Surrogate-model predictions

Task: estimate the estimated HSE result for the V_O–Ni_Hf pair in ferroelectric orthorhombic HfO2 (remark: shallow levels aren't counted).
Answer: transition level above valence band (0/-1) 4.23 eV

Task: estimate the surrogate HSE result for the N_B–Ca_B pair in h-BN (remark: shallow levels aren't counted).
Answer: transition level above valence band (-1/-2) 5.34 eV

Q: What does ML-predicted HSE give for the Mn_i–F_O pair in monoclinic ZrO2 (remark: shallow levels aren't counted)?
A: The transition level above valence band (+3/+2) is 2.49 eV.

Task: estimate the ML-predicted HSE result for the Ni_i–K_Al pair in wurtzite AlN (remark: shallow levels aren't counted).
Answer: transition level above valence band (+1/0) 0.98 eV

Q: What does surrogate HSE give for the Co_i–Al_Si pair in 4H-SiC (remark: shallow levels aren't counted)?
A: The transition level above valence band (0/-1) is 3.01 eV.

Task: estimate the ML-predicted HSE result for the Ti_Zr–Ta_Hf pair in ordered Hf0.5Zr0.5O2 (Pc) (an ordered alloy) (remark: shallow levels aren't counted).
Answer: transition level above valence band (-1/-2) 5.13 eV

Q: What does estimated HSE give for Mg on Al's site next to Nb on Al's site in α-Al2O3 (R-3c) (remark: shallow levels aren't counted)?
A: The transition level above valence band (+1/0) is 4.2 eV.

Task: estimate the ML-HSE result for Mn on In's site next to S on O's site in InGaZnO4 (P2/m) (an ordered alloy) (remark: shallow levels aren't counted).
Answer: transition level above valence band (+4/+2) 0.68 eV

Task: estimate the ML-predicted HSE result for the La_Ge–C_Ge pair in argutite (GeO2) (remark: shallow levels aren't counted).
Answer: transition level above valence band (0/-1) 1.26 eV

Q: What does ML-predicted HSE give for Cd on Ga's site next to interstitial Ni in wurtzite GaN (P63mc) (remark: shallow levels aren't counted)?
A: The transition level above valence band (0/-1) is 2.4 eV.

Task: estimate the ML-predicted HSE result for the C_i–Al_Si pair in α-quartz SiO2 (P3_221) (remark: shallow levels aren't counted).
Answer: transition level above valence band (-1/-3) 6.54 eV

Task: estimate the ML-predicted HSE result for the Be_i–Ti_Sc pair in bixbyite Sc2O3 (remark: shallow levels aren't counted).
Answer: transition level above valence band (+3/+2) 3.42 eV

Task: estimate the ML-predicted HSE result for Ni on Ge's site next to a vacancy of Si in zinc-blende SiGe (F-43m) (an ordered alloy) (remark: shallow levels aren't counted).
Answer: transition level above valence band (0/-1) 0.39 eV

Task: estimate the estimated HSE result for the Si_i–Y_Si pair in diamond cubic Si (Fd-3m) (remark: shallow levels aren't counted).
Answer: transition level above valence band (+1/-1) 1.14 eV

Q: What does estimated HSE give for the Cl_i–Nb_Hf pair in hafnon (HfSiO4) (remark: shallow levels aren't counted)?
A: The transition level above valence band (+1/0) is 3.13 eV.

Q: What does surrogate HSE give for the Cr_i–Si_Ga pair in monoclinic Ga2O3 (remark: shallow levels aren't counted)?
A: The transition level above valence band (+4/+3) is 1.08 eV.

Q: What does ML-estimated HSE give for the O_i–Mg_La pair in hexagonal La2O3 (P-3m1) (remark: shallow levels aren't counted)?
A: The transition level above valence band (-1/-3) is 2.32 eV.

Task: estimate the surrogate HSE result for the Li_i–H_i pair in cubic Y2O3 (Ia-3) (remark: shallow levels aren't counted).
Answer: transition level above valence band (+2/0) 3.16 eV

Task: estimate the estimated HSE result for the N_i–Ge_In pair in CuAu-type In0.5Ga0.5As (an ordered alloy) (remark: shallow levels aren't counted).
Answer: transition level above valence band (+1/0) 0.08 eV

Q: What does ML-estimated HSE give for the Cl_i–V_O pair in rutile TiO2 (P4_2/mnm) (remark: shallow levels aren't counted)?
A: The transition level above valence band (+3/+2) is 1.98 eV.

Q: What does surrogate HSE give for the O_i–Ca_In pair in bixbyite In2O3 (Ia-3) (remark: shallow levels aren't counted)?
A: The transition level above valence band (0/-1) is 1.66 eV.

Task: estimate the ML-predicted HSE result for the Fe_i–Mg_W pair in 2H-WS2 (remark: shallow levels aren't counted).
Answer: transition level above valence band (-1/-2) 1.36 eV

Task: estimate the estimated HSE result for the Te_As–F_As pair in zinc-blende GaAs (remark: shallow levels aren't counted).
Answer: transition level above valence band (+1/-1) 1.03 eV

Q: What does ML-HSE give for the Sc_Si–S_N pair in β-Si3N4 (P6_3/m) (remark: shallow levels aren't counted)?
A: The transition level above valence band (+1/0) is 0.37 eV.

Q: What does surrogate HSE give for the Sb_Sn–C_O pair in rutile SnO2 (remark: shallow levels aren't counted)?
A: The transition level above valence band (+3/0) is 2.08 eV.